These calculated values have been blurred a little, so none is exact

| Formula | System | Theory | Ε(0/-2) referenced to the valence band edge [eV] |
|---|---|---|---|
| baddeleyite-type HfO2 | extra, interstitial Cu atom beside Al replacing a Hf atom | approximate HSE06 | 5.18 |